Every entry in this file is a machine-learned estimate of what the listed functional would return, not a calculated or measured result. Some random noise has been added.

If you need the segregation energy (energy change on moving the dopant from inside the semiconductor to its most stable interface site) for In on the Si sublattice at the Si(110) face beneath a layer of Yb (fcc) (remark: an idealized interface), ML-r2SCAN gives -1.34 eV.
The entry for Be occupying one Si site in the interfacial region of Nb3Ge/SiGe(110) (remark: an idealized interface) records the ML-r2SCAN segregation energy (dopant energy at the best interface site minus that inside the semiconductor) as about -1.4 eV.
The ML-r2SCAN data give the segregation energy for the Sc_i defect located at the SiGe3(001)/amorphous ZrO1.71N0.19 boundary (remark: an idealized interface; a learned potential made the glass) as -3.5 eV.
Property: segregation energy; system: an extra B atom between lattice sites placed at the Ta-on-Si(110) interface (remark: an idealized interface); ML-r2SCAN value: -3.7 eV.
What does ML-r2SCAN give for the segregation energy (best interface site versus semiconductor bulk, negative values favour pile-up) of the Ru interstitial placed at the ZrC-on-Si(111) interface (remark: an idealized interface)? about -2.14 eV.
With exchange and correlation described by ML-r2SCAN, the dopant segregation energy (positive if the dopant prefers the semiconductor interior to every interface site) for an extra Li atom between lattice sites at an interface site in the ScRu (relaxed from COD 1523180)/Si(111) stack (remark: an idealized interface) is -0.5 eV.
